{"compound": "Cu2MnO4", "space_group": "I41/amd, #141", "method": "ML-DFT-HSE06", "estimated band-gap energy [eV]": 1.58}
{"compound": "Co2TiS4", "space_group": "P-3m1, #164", "method": "ML-DFT-r2SCAN", "ΔEf [eV atom⁻¹]": -0.84}
{"compound": "ScFeTe", "space_group": "P4/nmm, #129", "method": "ML-r2SCAN+rVV10", "ΔEf [eV atom⁻¹]": -0.61}
{"compound": "GaN covered by a-BYO3", "method": "ML-r2SCAN with hybrid band edges", "remark": "a learned potential made the glass; this method failed a lab check", "conduction band offset of BYO3 with respect to GaN [eV]": 2.71}
{"compound": "Ba2MgIn2As4", "space_group": "C2/m, #12", "system": "neutral V_{Mg} center, Mg-rich conditions", "method": "ML-r2SCAN+rVV10", "energy of formation [eV]": 2.38}
{"compound": "Sc3GaN2", "space_group": "P63/mmc", "system": "neutral N vacancy, N-rich", "method": "ML-DFT-r2SCAN", "energy of formation [eV]": 5.00}
{"compound": "Ca4Zr4SnGe7O28", "space_group": "P1, #1", "method": "ML-r2SCANh", "high-frequency dielectric constant ε∞": 3.42}
{"compound": "Fe4CdSi3", "space_group": "Pmm2, #25", "method": "ML-DFT-r2SCAN", "plasma frequency ωp [eV]": 2.52}
{"compound": "Te2S", "space_group": "P63mc, #186", "system": "at T = 300 K", "method": "ML-r2SCAN+rVV10", "lattice thermal conductivity without isotope scattering [W/mK]": 1.94}
{"compound": "Li2MgPtTi2O8", "space_group": "P1, #1", "method": "ML-DFT-r2SCAN", "estimated band-gap energy [eV]": 2.27}
{"compound": "CoB(210)/AlGaAs2(001) [zincblende (100)]", "method": "ML-r2SCAN+rVV10 with HSE06 band edges", "remark": "this method failed a lab check", "barrier height ΦBn [eV]": 1.05}
{"compound": "Li(110) coating on LiF(001)", "method": "ML-r2SCAN+rVV10 with HSE06 band edges", "barrier height ΦBn [eV]": 3.80}